Estimates, from a fitted model

Columns: ML-estimated static dielectric constant; ML-estimated formation enthalpy [eV/atom]; ML-estimated coefficient of thermal conductivity [W m⁻¹ K⁻¹]; ML-estimated band-gap energy [electron volts]; ML-estimated Debye temperature [kelvins]
K2Mo2As2SeO14: 11.7 -1.69 1.66 3.18 310
Sr3CaTa2O9: 25.8 -3.35 2.33 4.61 430
Ba2HoNO6 [Fm-3m, no. 225]: 18.6 -2.58 2.24 3.48 400
HoGeTaO6: 19.0 -3.03 3.03 4.46 460
CaTcS3 [Pnma, no. 62]: 24.1 -1.30 2.34 0.73 350
Ba2YbTa0.05Nb0.95Ce0.018O6.036: 34.4 -3.46 2.94 3.88 400
Ba4Zr3PtO12: 26.7 -3.22 2.97 2.88 470
Na4YCl7: 6.5 -2.29 1.17 6.50 250
Sr3TbTa3O12: 28.1 -3.40 1.22 4.45 400
CsCu3AgMo4O16: 11.9 -1.65 1.35 2.02 290
O12SSc6 [R-3]: 15.0 -3.45 4.78 5.23 610
ScBr3 [C2/m, no. 12]: 7.3 -2.00 1.66 3.99 160
SrReBrO4: 7.7 -2.17 1.48 3.29 220
Ti0.25Zr0.25Hf0.25Ge0.01Sn0.24O2: 26.8 -3.16 2.78 3.67 490
CsLaCr2O8: 9.8 -2.36 2.05 2.53 260
KZnP2.4As0.6O9: 6.4 -2.28 1.73 5.60 400